Rough figures, taken from calculations and perturbed at random

We ran approximate HSE06 on a Cu atom at an interstitial site beside a La atom occupying a Hf site in monoclinic HfO2 and found that its energy released by the reaction La_Hf(-1) + Cu_i(-1) → La_Hf–Cu_i(-2) is 0.07 eV.
When Al on Zr's site next to Y on Hf's site in HfZrO4 (Pc) (an ordered alloy) is calculated with approximate HSE06, the charge-neutral pair binding energy is 1.8 eV.
When a vacancy on the Si sublattice with a vacancy left by a missing C atom as its nearest neighbour in 3C-SiC is calculated with approximate HSE06 (remark: v_Si can rearrange into a lower defect), the complex binding energy with E_F at the conduction band's bottom is 3.7 eV.